Y₆C₃OS₂ (C2/m, No. 12)
functional: ML-r²SCAN
plasma frequency: 0.82 eV

YNi₂Co₉ intermetallic (R3̄m, No. 166), (0001) face
functional: ML-r²SCAN
surface formation energy: 2.11 J m-2

MnWSn (Cmcm), (130) surface
functional: ML-r²SCAN
vacuum work function: 4.36 eV

rubidium sodium bismuth bromide (RbNa₂BiBr₆) (P1̄, No. 2)
functional: ML-r2SCAN+rVV10
electron band mass: 1.24 m_e